Approximate values: calculated results with some random noise added.

The approximate r²SCAN functional places the interfacial segregation energy (Si bulk reference) for Si₀.₅Ge₀.₅ on (111) Si with Te substitution for either Ge or Si at the interface (1.95×10¹⁴ per cm²) (remark: the alloy is an ordered stand-in) at 0.0 eV.
The predicted bulk-to-interface segregation energy ΔE_seg (Si₀.₇₅Ge₀.₂₅ bulk reference) for Ga in place of Ge or Si at the interface of Si on Si0.75Ge0.25(001) (0.83×10¹⁴ per cm²) (remark: the alloy is an ordered stand-in), using approximate r²SCAN, is 0.0 eV.
Our approximate r²SCAN estimate of the interfacial segregation energy (Ge bulk reference) for Bi_Ge or Bi_Si at the Si₀.₅Ge₀.₅/Ge(001) heterointerface (1.55×10¹⁴ per cm²) (remark: the alloy is an ordered stand-in) is about -0.06 eV.
Applied to P in place of Ge or Si at the interface of Ge on Si(110) (1.59×10¹⁴ per cm²), approximate HSE06 gives the interfacial segregation energy (Si bulk reference) as about 0.0 eV.
At the approximate r²SCAN level, the interfacial segregation energy (Ge bulk reference) for Tl_Ge or Tl_Si at the Si₀.₅Ge₀.₅/Ge(001) heterointerface (1.55×10¹⁴ per cm²) (remark: the alloy is an ordered stand-in) is about 0.00 eV.
At the approximate HSE06 level, the bulk-to-interface segregation energy ΔE_seg (GaAs bulk reference) for Zn in place of Al or Ga at the interface of Al0.5Ga0.5As on GaAs(001) (1.56×10¹⁴ per cm²) is about 0.09 eV.
With approximate r²SCAN, the interfacial segregation energy (Si bulk reference) for Se_Ge or Se_Si at the interface between Si and the Si₀.₇₅Ge₀.₂₅(001) substrate (1.66×10¹⁴ per cm²) (remark: the alloy is an ordered stand-in) is about 0.0 eV.
Checked the approximate r²SCAN bulk-to-interface segregation energy ΔE_seg (AlAs bulk reference) for Be in place of Al or Ga at the interface of AlAs on GaAs(001) (0.78×10¹⁴ per cm²) and got about -0.28 eV.
For reference, the approximate HSE06 bulk-to-interface segregation energy ΔE_seg (In₀.₅Ga₀.₅P bulk reference) for the Mn-for-Ga or Mn-for-In substitution at the heterointerface of In₀.₅Ga₀.₅P on (001)-oriented GaAs (1.56×10¹⁴ per cm²) is -0.11 eV.
